# A fitted model's guesses for possibly hypothetical materials (not simulated directly)

Crystal  Symmetry  System  Theory  Remark  Result
BaSnO2  I4/mcm  -  ML-hybrid DFT (HSE06)  -  predicted bandgap energy 1.2 eV
Ba7Hf(BO3)6  R-3  interstitial O  ML-r²SCAN with HSE06 band edges  further charges may be stable  E(0/-) - E_VBM 2.3 eV
monolayer ZrS3 on Y(10-10)  -  -  ML-r²SCAN+rVV10  -  unrelaxed work of adhesion 6.2 J m-2
LiTaO₃ (112̄0)–Tl (0001) interface  -  -  ML-r²SCAN+rVV10 with HSE06 band edges  -  n-type Schottky barrier 0.9 eV